A fitted model's guesses.

ML-r²SCAN predicts that Be2FeSi2N5 (501) (C2221, No. 20) has an E_surf of 2.46 J m-2.

ML-r²SCAN predicts that PrNiB4 (100) (I4/mmm, No. 139) has an E_surf of 2.19 J m-2.

ML-r²SCAN gives the (130) surface of W3Al2GeSi3 (C2) an E_surf of 2.20 J m-2.

ML-r2SCAN+rVV10 predicts that In4SnSe2S6 (010) (Cm, No. 8) has an E_surf of 0.57 J m-2.